Compound, Method, Free energy of grain boundary segregation [eV]
iodine in nickel at 600 K, ML-r2SCAN meta-GGA, -1.33